Within ML-DFT (r2SCAN), monoclinic RhPd₄Zn₂Al₄Sc (C2/m) is found to have a transverse sound speed of 2.6 km/s. tetragonal ordered La₂Sn₀.₇₅Ge₀.₂₅B₃Rh₄ (P4̄m2) was studied in ML-DFT (r2SCAN), where its transverse sound speed equals 2.7 km/s. monoclinic Sn₃Cd₃Be₃BaS₁₀ (C2/m) was studied in ML-r2SCAN+rVV10, where its transverse sound speed equals 2.2 km/s. Within ML-DFT (r2SCAN), hexagonal yttrium platinum germanide YPtGe (P6₃mc) is found to have a transverse sound speed of 2.2 km/s. Within ML-DFT (r2SCAN), orthorhombic TaCaBa₃Ge₂N₇ (Pnna) is found to have a transverse sound speed of 2.6 km/s. Within ML-DFT (r2SCAN), tetragonal La-Zn-Sn compound La₂Zn₇Sn (P4̄m2) is found to have a transverse sound speed of 2.4 km/s. Within ML-DFT (r2SCAN), tetragonal WPt₂MgLa₂Ca₂ (I4̄2m) is found to have a transverse sound speed of 1.8 km/s. monoclinic MoNiYNaO₆ (P2₁) was studied in ML-r2SCAN+U, where its transverse sound speed equals 3.6 km/s. Within ML-DFT (r2SCAN), tetragonal palladium gold phosphide Pd₅AuP (P4/mmm) is found to have a transverse sound speed of 2.1 km/s. Within ML-DFT (r2SCAN), tetragonal Ca-Y-Mg compound CaY₄Mg (P4/mmm) is found to have a transverse sound speed of 2.4 km/s. orthorhombic ordered Mg₀.₅Zn₀.₅V₂O₅ (Amm2) was studied in ML-r2SCAN+U, where its transverse sound speed equals 3.2 km/s. Within ML-r2SCAN+rVV10, triclinic silver molybdenum telluride AgMo₂Te₄ (P1) is found to have a transverse sound speed of 1.6 km/s. Within ML-DFT (r2SCAN), WCuIr2 (Pmm2) is found to have a transverse sound speed of 2.7 km/s. Within ML-DFT (r2SCAN), Na4Al3Si3O12(BH4) (P-43n) is found to have a transverse sound speed of 3.6 km/s. Sc2ZnS (R-3m) was studied in ML-DFT (r2SCAN), where its transverse sound speed equals 3.3 km/s. orthorhombic yttrium iridium aluminum phosphide Y₃IrAl₃P₂ (Fddd) was studied in ML-DFT (r2SCAN), where its transverse sound speed equals 3.4 km/s.